{"formula": "NaInSb4", "sg": "C2/c", "xc": "ML-r2SCAN+rVV10", "bulk elastic modulus [GPa]": 24}
{"formula": "holmium nitride (100) deposited on RbLaO2(0001)", "xc": "ML-r2SCAN+rVV10 with HSE06 band edges", "remark": "4f levels left out", "valence-band edge of the film above that of the substrate [eV]": -0.5}
{"formula": "Sc4ZrN2", "sg": "P-3m1", "xc": "ML-DFT (r2SCAN)", "room-temperature resistivity [μΩ-cm]": 53}
{"formula": "Yb3Ni7B2", "sg": "R-3m", "xc": "ML-DFT (r2SCAN)", "bare plasma frequency ωpl [eV]": 2.1}